Estimates for ideal, clean interfaces

Cmcm NiB(010) on Fd-3m Fe3O4(100) by ML-estimated r2SCAN+rVV10 → work of separation 2.28 J/m²
Sc(0001)/CaSnO3(001) interface by ML-estimated r2SCAN+rVV10 (remark: this method failed a lab check: a work of adhesion's change between two substrates) → work of separation 5.09 J/m²
R-3m Ba3As2O8(0001) on R-3c AlF3(0001) by ML-estimated r2SCAN+rVV10 → work of separation 0.32 J/m²
Bi(0001)/CaWO4(001) interface by ML-estimated r2SCAN+rVV10 (remark: this method failed a lab check: a work of adhesion's change between two substrates) → work of separation 0.27 J/m²
TaN(10-10) (P-6m2)/Mg2Si(110) interface by ML-estimated r2SCAN+rVV10 (remark: this method failed a lab check: work of separation) → work of separation 1.49 J/m²
Pnnm PtGe2(110) on Fm-3m Rb2O(110) by ML-estimated r2SCAN+rVV10 (remark: this method failed a lab check: work of separation) → work of separation 1.04 J/m²
P4/nmm TaMoN(001) on P-3m1 MgI2(0001) by ML-estimated r2SCAN+rVV10 (remark: this method failed a lab check: work of separation) → work of separation 0.39 J/m²
Cu3Au(111)/SiC2N4(111) interface by ML-estimated r2SCAN+rVV10 (remark: this method failed a lab check: work of separation) → work of separation 1.18 J/m²
ZrSi2(021)/PbF2(111) interface by ML-estimated r2SCAN+rVV10 (remark: this method failed a lab check: work of separation) → work of separation 0.84 J/m²
NbPd3(001)/LaMg3(111) interface by ML-estimated r2SCAN+rVV10 → work of separation 2.84 J/m²
Ir(001)/N-ended Ta2N(0001) interface by ML-estimated r2SCAN+rVV10 (remark: this method has passed no lab check, and failed one on pairs that react) → work of separation 3.43 J/m²
FePt(001)/CaZrO3(001) interface by ML-estimated r2SCAN+rVV10 (remark: this method failed a lab check: work of separation) → work of separation 2.03 J/m²
Cs2TeCl6(110)/CuAlTe2(110) interface by ML-estimated r2SCAN+rVV10 → work of separation 0.41 J/m²
NaAlF4(010)/Ac2O3(0001) interface by ML-estimated r2SCAN+rVV10 → work of separation 0.78 J/m²
Fm-3m HoTe(100) on P6/mmm CoSn(10-10) by ML-estimated r2SCAN+rVV10 → work of separation 1.77 J/m²
Pd7Se2(10-1)/SmSF(001) interface by ML-estimated r2SCAN+rVV10 (remark: this method failed a lab check: work of separation) → work of separation 1.25 J/m²
Ta2B(101)/PbBr2(001) interface by ML-estimated r2SCAN+rVV10 (remark: this method failed a lab check: work of separation) → work of separation 1.72 J/m²
YSb(100)/LiGa(111) interface by ML-estimated r2SCAN+rVV10 → work of separation 0.74 J/m²
Ba(110)/4H-structured SiC(11−20) interface by ML-estimated r2SCAN+rVV10 (remark: this method failed its lab check) → work of separation 1.9 J/m²
LaCu2(10-10)/CsBr(110) interface by ML-estimated r2SCAN+rVV10 (remark: this method failed a lab check: work of separation) → work of separation 0.51 J/m²
CsH(100)/Sr2TiO4(001) interface by ML-estimated r2SCAN+rVV10 → work of separation 0.3 J/m²
I4/mmm In(110) on Pm-3m Pd3Sn(111) by ML-estimated r2SCAN+rVV10 → work of separation 2.31 J/m²
Ag(001)/Sn-ended SrSnO3(010) interface by ML-estimated r2SCAN+rVV10 (remark: this method failed a lab check: a work of adhesion's change between two substrates) → work of separation 1.24 J/m²
Pd(111)/Ti5Si3(0001) interface by ML-estimated r2SCAN+rVV10 → work of separation 4.73 J/m²
TiGe2(111)/Ni3Se2(11-20) interface by ML-estimated r2SCAN+rVV10 → work of separation 2.71 J/m²
I4/mcm Mo5Si3(100) on Fm-3m ErSb(100) by ML-estimated r2SCAN+rVV10 → work of separation 2.29 J/m²
Y3Ge5(010)/HfSe3(001) interface by ML-estimated r2SCAN+rVV10 (remark: this method failed a lab check: work of separation) → work of separation 0.91 J/m²
CuAu(101)/ZrSi(210) interface by ML-estimated r2SCAN+rVV10 (remark: this method has passed no lab check, and failed one on pairs that react) → work of separation 2.8 J/m²
tetragonal MoO2(101)/TiAl3(101) interface by ML-estimated r2SCAN+rVV10 → work of separation 3.41 J/m²
Co2MnSi(110)/VN(100) interface by ML-estimated r2SCAN+rVV10 → work of separation 2.44 J/m²
VH2(111)/Al(110) interface by ML-estimated r2SCAN+rVV10 → work of separation 1.52 J/m²
Fd-3m Mg2GeO4(111) on P63/m Ba4Ta2O9(0001) by ML-estimated r2SCAN+rVV10 → work of separation 1.65 J/m²